- RhTe6I3 (R-3c): ML-r2SCAN+rVV10 isotope-pure κph at T = 300 K, averaged over directions (BTE, r2SCAN) 0.89 W m-1 K-1
- Sr4TeSeS2 (P2/m), at a temperature of 300 K: ML-r2SCAN+rVV10 lattice thermal conductivity κ_pure of isotopically pure material 5.0 W m-1 K-1
- La6Ba4S25 (I-42m), temperature: 300: ML-r2SCAN+rVV10 isotope-pure κph at T = 300 K, averaged over directions (BTE, r2SCAN) 1.35 W m-1 K-1
- Li8TiCo3PdO12 (C2/m), at 300 K: ML-r2SCAN+U lattice thermal conductivity κ_pure of isotopically pure material 8.5 W m-1 K-1
- LiZnAs (P63mc): ML-r2SCAN meta-GGA isotope-pure κph at T = 300 K, averaged over directions (BTE, r2SCAN) 3.22 W m-1 K-1
- CaSiP2 (I-42d), temperature: 300: ML-r2SCAN meta-GGA isotope-pure κph at T = 300 K, averaged over directions (BTE, r2SCAN) 2.15 W m-1 K-1
- PdSO4 (P42/m), at 300 K: ML-r2SCAN+U lattice thermal conductivity κ_pure of isotopically pure material 15.6 W m-1 K-1
- Ba4P2S (Fd-3m), at a temperature of 300 K: ML-r2SCAN+rVV10 lattice thermal conductivity κ_pure of isotopically pure material 2.42 W m-1 K-1
- TiFeCl6 (P4/nnc), at a temperature of 300 K: ML-r2SCAN+U lattice thermal conductivity κ_pure of isotopically pure material 1.86 W m-1 K-1
- PbBi4VCsS9 (Pba2), temperature: 300: ML-r2SCAN+rVV10 isotope-pure κph at T = 300 K, averaged over directions (BTE, r2SCAN) 0.63 W m-1 K-1
- Sn4S5 (P213), at a temperature of 300 K: ML-r2SCAN+rVV10 lattice thermal conductivity κ_pure of isotopically pure material 0.59 W m-1 K-1
- VCuTl2Se4 (C2/c), at a temperature of 300 K: ML-r2SCAN+rVV10 lattice thermal conductivity κ_pure of isotopically pure material 0.35 W m-1 K-1
- Cu2Ca16PoGeS18 (P-1), at a temperature of 300 K: ML-r2SCAN meta-GGA lattice thermal conductivity κ_pure of isotopically pure material 2.39 W m-1 K-1
- zinc dihydride (ZnH2) (P41212): ML-r2SCAN meta-GGA isotope-pure κph at T = 300 K, averaged over directions (BTE, r2SCAN) 5.8 W m-1 K-1
- Cu8Sr3CsO9 (Cmcm), at a temperature of 300 K: ML-r2SCAN meta-GGA lattice thermal conductivity κ_pure of isotopically pure material 2.79 W m-1 K-1
- Cs2Pd2PtS4 (Pmc21): ML-r2SCAN meta-GGA isotope-pure κph at T = 300 K, averaged over directions (BTE, r2SCAN) 1.38 W m-1 K-1
- CoRa3N3 (Pnma), temperature: 300: ML-r2SCAN meta-GGA isotope-pure κph at T = 300 K, averaged over directions (BTE, r2SCAN) 1.27 W m-1 K-1
- AlCd2AgSe4 (I-42m): ML-r2SCAN+rVV10 isotope-pure κph at T = 300 K, averaged over directions (BTE, r2SCAN) 1.46 W m-1 K-1
- AgSbO2 (C2/c), at a temperature of 300 K: ML-r2SCAN meta-GGA lattice thermal conductivity κ_pure of isotopically pure material 2.11 W m-1 K-1
- LiCrW2O8 (P-1), at 300 K: ML-r2SCAN+U lattice thermal conductivity κ_pure of isotopically pure material 3.7 W m-1 K-1
- SmCsO2 (P2/m), at a temperature of 300 K: ML-r2SCAN meta-GGA lattice thermal conductivity κ_pure of isotopically pure material 3.9 W m-1 K-1
- Zn2MnNaGeF12 (P21/c), at a temperature of 300 K: ML-r2SCAN meta-GGA lattice thermal conductivity κ_pure of isotopically pure material 1.73 W m-1 K-1
- Mg3CdS4 (P-43m): ML-r2SCAN meta-GGA isotope-pure κph at T = 300 K, averaged over directions (BTE, r2SCAN) 13.3 W m-1 K-1
- Hf3MnS8 (R-3m), at a temperature of 300 K: ML-r2SCAN+rVV10 lattice thermal conductivity κ_pure of isotopically pure material 8.6 W m-1 K-1